Machine-learning estimates, not calculations

diamond cubic Si (space group Fd-3m), S_Si-Mn_i pair
functional: ML-estimated HSE06
charge-neutral pair binding energy: 1.5 eV

cuprite Cu2O, N_O-Nb_Cu pair
functional: ML-predicted HSE06
binding energy (positive if they attract) (between neutral defects): 1.99 eV

zinc-blende CdTe, Cl substituting for Te next to the Hf_Cd substitutional defect
functional: ML-estimated HSE06
binding energy (positive if they attract) (Cl_Te(+1) + Hf_Cd(0) → Cl_Te–Hf_Cd(+1)): 0.44 eV

rutile SnO2, Ca_Sn-Cl_O complex
functional: estimated HSE06
defect-pair binding energy for Ca_Sn(+1) + Cl_O(+2) → Ca_Sn–Cl_O(+3): 1.86 eV